KNbO<sub>3</sub>/CaZrO<sub>3</sub> interface (substrate: KTa<sub>0.25</sub>Sb<sub>0.75</sub>O<sub>3</sub>(001)) by an ML model of a dielectric-dependent hybrid with spin–orbit coupling (remark: this method failed a lab check) -> conduction band step from KNbO<sub>3</sub> to CaZrO<sub>3</sub> 2.83 eV
amorphous Ni50Y50 oxide by ML-r2SCAN+rVV10 (remark: a learned potential made the glass) -> Young's modulus of elasticity 106 GPa
Co<sub>4</sub>RhGa in P4/mmm by ML-r2SCAN -> modulus of rigidity 93 GPa
Ba<sub>9</sub>As<sub>2</sub>Se<sub>6</sub> in Pnnm by ML-r2SCAN+rVV10 -> conduction-band effective mass 0.48 m_e
non-crystalline Y<sub>0.66</sub>Ge<sub>0.34</sub>O<sub>1.67</sub> by ML-r2SCAN+rVV10 (remark: a learned potential made the glass) -> Young's modulus of elasticity 103 GPa
cesium bismuth molybdate (CsBiMo<sub>2</sub>O<sub>8</sub>) in C2 by ML-HSE06 -> clamped-ion dielectric permittivity ε(∞) 3.62
VMnAs<sub>2</sub> in Pnnm by ML-r2SCAN -> estimated E<sub>gap</sub> 0.00 eV
Sr<sub>2</sub>GeSe<sub>4</sub> in P2<sub>1</sub>/m, (100) face by ML-r2SCAN+rVV10 -> IP 4.91 eV
Y<sub>2</sub>Sr<sub>2</sub>AsP in P-6m2 by ML-HSE06 -> estimated E<sub>gap</sub> 0.00 eV
ScNiIr in Imma by ML-r2SCAN -> modulus of rigidity 80 GPa
RbCON<sub>4</sub>H in R-3, (11-20) face by ML-r2SCAN -> surface energy γ 0.15 J/m²
Ca<sub>4</sub>Cr<sub>4</sub>Bi<sub>5</sub>Sb<sub>5</sub> in P6/mmm by ML-r2SCAN -> E<sub>f</sub> -0.45 eV atom⁻¹